Machine-learning estimates, not calculations

{"formula": "Fm-3m InTe(100) on I4/mcm TlSe(211)", "xc": "surrogate r2SCAN+rVV10", "remark": "this method failed a lab check: work of separation", "work of separation (WoS) [J/m2]": 0.52}
{"formula": "F-43m BeSe(110)/R-3m GaGeTe(0001) interface", "xc": "surrogate r2SCAN+rVV10", "work of separation (WoS) [J/m2]": 0.23}
{"formula": "Nb(110)/LaInO3(100)", "xc": "surrogate r2SCAN+rVV10", "remark": "this method failed a lab check: a work of adhesion's change between two substrates", "interfacial cleavage energy [J/m2]": 3}
{"formula": "Fm-3m AcH2(111)/P-3m1 SrMg2N2(0001) interface", "xc": "surrogate r2SCAN+rVV10", "remark": "this method failed a lab check: work of separation", "work of separation (WoS) [J/m2]": 0.79}
{"formula": "Pm-3n Mo3Ge(100) on Fm-3m ThN(100)", "xc": "surrogate r2SCAN+rVV10", "work of separation (WoS) [J/m2]": 3.07}
{"formula": "Pm-3m MgAu(110)/P4/mmm CoPt(101) interface", "xc": "surrogate r2SCAN+rVV10", "work of separation (WoS) [J/m2]": 3.07}
{"formula": "C2/m TaSb2(10-1) on P6/mmm LaZn5(11-21)", "xc": "surrogate r2SCAN+rVV10", "work of separation (WoS) [J/m2]": 1.62}
{"formula": "P-3m1 MgO2H2(0001)/Fm-3m SrO(100) interface", "xc": "surrogate r2SCAN+rVV10", "work of separation (WoS) [J/m2]": 0.92}
{"formula": "Cmcm TaB(001)/P6_3/mmc Re(10-11) interface", "xc": "surrogate r2SCAN+rVV10", "work of separation (WoS) [J/m2]": 5.77}
{"formula": "Im-3m Nb(110)/P6_3/mmc LaSeF(10-12) interface", "xc": "surrogate r2SCAN+rVV10", "remark": "this method failed a lab check: work of separation", "work of separation (WoS) [J/m2]": 1.79}
{"formula": "P6_3/mmc Sc2O2S(0001)/R-3m KTbS2(10-14) interface", "xc": "surrogate r2SCAN+rVV10", "work of separation (WoS) [J/m2]": 0.46}
{"formula": "P6/mmm ThNi2(10-10)/I4/mcm Cr5B3(101) interface", "xc": "surrogate r2SCAN+rVV10", "work of separation (WoS) [J/m2]": 4.95}
{"formula": "I4_1md NbAs(101)/Fm-3m Mg2Sn(110) interface", "xc": "surrogate r2SCAN+rVV10", "remark": "this method failed a lab check: work of separation", "work of separation (WoS) [J/m2]": 1.66}
{"formula": "Fd-3m Ge(111)/I-42d CuBS2(110) interface", "xc": "surrogate r2SCAN+rVV10", "work of separation (WoS) [J/m2]": 0.84}
{"formula": "R-3m RbNdS2(10-14)/Pnma Ca2SiO4(010) interface", "xc": "surrogate r2SCAN+rVV10", "work of separation (WoS) [J/m2]": 0.86}
{"formula": "Fm-3m Ir(111)/Fm-3m PbTe(110) interface", "xc": "surrogate r2SCAN+rVV10", "remark": "this method failed a lab check: work of separation", "work of separation (WoS) [J/m2]": 1.58}
{"formula": "Cmcm YGe3(010)/Pbam Ru5Si3(010) interface", "xc": "surrogate r2SCAN+rVV10", "work of separation (WoS) [J/m2]": 3.73}
{"formula": "Fm-3m Au(111)/R-3 Zn2SiO4(11-20) interface", "xc": "surrogate r2SCAN+rVV10", "remark": "this method failed a lab check: work of separation", "work of separation (WoS) [J/m2]": 0.89}
{"formula": "I4_1md TaAs(101)/Fm-3m PbS(110) interface", "xc": "surrogate r2SCAN+rVV10", "remark": "this method failed a lab check: work of separation", "work of separation (WoS) [J/m2]": 1.04}
{"formula": "C2/m Sr2Ru3O10(10-1) on I4/mmm Sr4As2O(001)", "xc": "surrogate r2SCAN+rVV10", "remark": "this method failed a lab check: work of separation", "work of separation (WoS) [J/m2]": 1.74}
{"formula": "Pm-3m NiAl(110)/I-42d CuInS2(110) interface", "xc": "surrogate r2SCAN+rVV10", "remark": "this method failed a lab check: work of separation", "work of separation (WoS) [J/m2]": 1.29}
{"formula": "P6/mmm BaAg5(0001)/R-3m Bi2Te3(0001) interface", "xc": "surrogate r2SCAN+rVV10", "remark": "this method failed a lab check: work of separation", "work of separation (WoS) [J/m2]": 0.81}
{"formula": "Pmc21 AlGaN2(010) [wurtzite (10-10)] on Fm-3m Rb2PtCl6(100)", "xc": "surrogate r2SCAN+rVV10", "work of separation (WoS) [J/m2]": 0.37}
{"formula": "F-43m BN(110) on R-3m KDyS2(0001)", "xc": "surrogate r2SCAN+rVV10", "work of separation (WoS) [J/m2]": 0.33}
{"formula": "P6_3mc ZnO(10-10)/P-3m1 SrMg2N2(0001) interface", "xc": "surrogate r2SCAN+rVV10", "work of separation (WoS) [J/m2]": 1.7}
{"formula": "R-3m PtCoO2(01-12)/F-43m LuNiSb(110) interface", "xc": "surrogate r2SCAN+rVV10", "remark": "this method failed a lab check: work of separation", "work of separation (WoS) [J/m2]": 2.9}
{"formula": "Fm-3m Pt(110)/Fm-3m Au(100) interface", "xc": "surrogate r2SCAN+rVV10", "work of separation (WoS) [J/m2]": 2.98}
{"formula": "C2/m AlNbO4(20-1)/Pbca HfO2(010) interface", "xc": "surrogate r2SCAN+rVV10", "work of separation (WoS) [J/m2]": 1.23}
{"formula": "Al(001)/Ca-terminated CaTiO3(010)", "xc": "surrogate r2SCAN+rVV10", "remark": "this method failed a lab check: a work of adhesion's change between two substrates", "interfacial cleavage energy [J/m2]": 1.07}
{"formula": "P4/mmm TaRu(101)/Fm-3m ErSb(100) interface", "xc": "surrogate r2SCAN+rVV10", "work of separation (WoS) [J/m2]": 2.5}
{"formula": "Cmcm TiSi2(010)/R-3c Ni3C(11-23) interface", "xc": "surrogate r2SCAN+rVV10", "work of separation (WoS) [J/m2]": 4.5}
{"formula": "R-3m GeSb2Te4(0001)/R-3m Sr3V2O8(0001) interface", "xc": "surrogate r2SCAN+rVV10", "work of separation (WoS) [J/m2]": 0.31}